{"compound": "trigonal Co4NiTa", "space_group": "P3m1, No. 156", "method": "ML-r²SCAN", "bulk modulus [GPa]": 216}
{"compound": "monoclinic Hf2ON2", "space_group": "C2, No. 5", "method": "ML-r²SCAN", "bulk modulus [GPa]": 211}